Surrogate-model predictions

Task: estimate the estimated HSE06 result for the P_Hf-Sc_Hf pair in monoclinic HfO2.
Answer: fixed-charge binding energy for P_Hf(-3) + Sc_Hf(-1) → P_Hf–Sc_Hf(-4) -0.38 eV

Task: estimate the ML-r2SCAN result for diffusing P interstitials, q = -1 in bixbyite In2O3.
Answer: migration barrier 1.7 eV

Task: estimate the surrogate r2SCAN result for the +2 state of Pt_int in ZrO2 (P42/nmc) (tetragonal).
Answer: long-range migration barrier 2.23 eV

Task: estimate the estimated HSE06 result for Fe migration by the vacancy mechanism in GaN (P63mc) (wurtzite, on Ga's site, paired with a vacancy of Ga, charge -2).
Answer: energy barrier for diffusion (excluding formation) 2.3 eV

Task: estimate the ML-estimated HSE06 result for Cl on the C site paired with a Zn atom occupying a C site in 3C-SiC.
Answer: stabilization energy of the pair in Cl_C(+2) + Zn_C(-2) → Cl_C–Zn_C(0) 1.98 eV

Q: What does surrogate HSE06 give for a Sn_Al substitution beside Hf in place of one Al atom in α-Al2O3?
A: The energy released by the reaction Hf_Al(0) + Sn_Al(-1) → Hf_Al–Sn_Al(-1) is 1.24 eV.

Task: estimate the estimated HSE06 result for Sb at a Sn site next to interstitial Sn in rutile SnO2.
Answer: binding energy (positive if they attract) (Fermi level at mid-gap) -1.56 eV

Task: estimate the surrogate HSE06 result for the nearest-neighbour configuration of interstitial O and an extra N atom between lattice sites in quartz (SiO2) (P3221).
Answer: binding energy (Fermi level at the conduction band's bottom) -1.15 eV

Q: What does estimated HSE06 give for interstitial Be next to interstitial C in beta-Si3N4 (P63/m)?
A: The binding energy associated with Be_i(+2) + C_i(0) → Be_i–C_i(+2) is 1.22 eV.

Q: What does ML-HSE06 give for nitrogen at a silicon site beside silver on the silicon site in diamond cubic Si (Fd-3m) (remark: shallow levels aren't counted)?
A: The energy of the 0/-1 transition above the valence band top is 0.68 eV.

Task: estimate the ML-estimated HSE06 result for Zn on Ce's site next to interstitial Mn in ceria (CeO2).
Answer: energy lowering upon pairing, Zn_Ce(-1) + Mn_i(+4) → Zn_Ce–Mn_i(+3) 2.72 eV

Q: What does ML-estimated HSE06 give for substitutional sulfur on the oxygen site neighboring the vanadium interstitial in beta-Ga2O3 (remark: shallow levels aren't counted)?
A: The (+5/+3) transition level above the valence band is 1.03 eV.